Neither calculated nor measured, every value below is a machine-learned model's estimate of what the named method would find. Some random noise has been added.

For a system consisting of Au(001) in contact with IrO2(100) (rutile structure) across an interface containing Zr impurities at 2.4e14 cm⁻² (remark: this method has passed no lab check, and failed one on pairs that react), the ML-r2SCAN+rVV10 work of adhesion (energy per area to part the interface into relaxed surfaces, leaving the impurity where the energy is lower) is 1.77 J/m².
What does ML-HSE06 give for the binding energy (neutral pair relative to its separate neutral parts, positive if bound) of a complex of Na at an interstitial site and H at an interstitial site at nearest-neighbour separation in CdTe? about 1.20 eV.
For the interfacial work of separation (both surfaces relaxed, impurity retained by the one that binds it more strongly) for TiN(001) on MoB(112) (α-MoB structure) with an amount of Mn equivalent to 1/3 ML trapped beneath the film (remark: this method has passed no lab check, and failed one on pairs that react), the ML-r2SCAN+rVV10 value is 3.8 J/m2.
For the nearest-neighbour pair of Hf at a site normally held by In and one H atom in place of a host O atom in In2O3, ML-HSE06 gives the binding energy (drop in energy from two distant neutral defects to one neutral pair) as 0.22 eV.
The entry for a single Ta interstitial at the interface between EuSi2 and Si(110) (remark: an idealized interface) records the ML-r2SCAN energy of segregation (dopant at the optimal interface site minus dopant in the semiconductor) as -3.11 eV.
The ML-HSE06 data give the full dissociation energy (cost of separating the cluster into a vacancy and individual dopants, all neutral) for a vacancy with two Bi and one Zn on neighbouring lattice sites in silicon as 5.3 eV.
The ML-HSE06 data give the defect-pair binding energy (all species neutral, positive for attraction) for the first-neighbour pair formed by substitutional As on the Si site and the N-on-O substitution in HfSiO4 (I41/amd) as 5.02 eV.
For the vacancy-dopant cluster Be2NV in Si (remark: all defects neutral), the ML-HSE06 overall binding energy is about 5.3 eV.
Next is the Ni(111)-on-bismite-type Bi2O3(-101) interface carrying Cr at 0.42 monolayer coverage (remark: not checked against measurements), where ML-r2SCAN puts the work of separation (relaxed separated slabs minus the joined interface, per unit area, with the impurity on its preferred side) at about 2.15 J/m2.
The predicted pairing energy (isolated neutral defects minus neutral pair, positive if bound) for the nearest-neighbour configuration of a single Nb atom replacing Ga and one Te atom in place of a host N atom in GaN, using ML-HSE06, is about -0.12 eV.
System: the NbGe2/SiGe(110) interface with a single vanadium interstitial (remark: an idealized interface); functional: ML-r2SCAN; energy of segregation (dopant at the optimal interface site minus dopant in the semiconductor): about -2.0 eV.
Going by ML-r2SCAN, the interfacial dopant segregation energy for the Ga_Si substitutional defect at the Au2Ga/Si(001) interface (remark: an idealized interface) should be about -0.7 eV.
We consider Bi substituting for O and the S_O substitutional defect on neighbouring sites in monoclinic ZrO2, for which the ML-HSE06 binding energy (energy released when two neutral defects form a neutral pair) is 0.2 eV.
Note on a pair of adjacent defects in θ-Al2O3 comprising one F atom in an interstitial position and one B atom in place of a host Al atom: binding energy (separated minus paired, all defects neutral) with ML-HSE06 is about 1.5 eV.
Note on cubic BN with interstitial Hf sitting right next to the Pt_B substitutional defect: neutral-state binding energy with ML-HSE06 is about 2.18 eV.
